Machine-learning estimates, not calculations

L12 TmIn₃ (111)/hexagonal terbium (0001) interface
functional: surrogate r2SCAN+rVV10
work of separation: 2.26 J m-2

γ-Ni (111)/full-Heusler Co₂MnAl (111) interface
functional: surrogate r2SCAN+rVV10
work of separation: 4.54 J m-2

Pm-3m HoTl(111) on Fm-3m YB12(111)
functional: surrogate r2SCAN+rVV10
work of separation: 3.7 J m-2

orthorhombic BaPd (010)/cubic ScPtSb (110) interface
functional: surrogate r2SCAN+rVV10
remark: this method failed a lab check: work of separation
work of separation: 1.26 J m-2